Machine-learning estimates, not calculations

InAs (110) grown on ZnCl<sub>2</sub> (100) was studied in ML-estimated r²SCAN+rVV10, where its work of separation per unit area equals 0.7 J/m².
LaSn<sub>3</sub> (110) grown on CaTiO<sub>3</sub> (001) was studied in ML-estimated r²SCAN+rVV10 (remark: this method failed a lab check: work of separation), where its work of separation per unit area equals 1.08 J/m².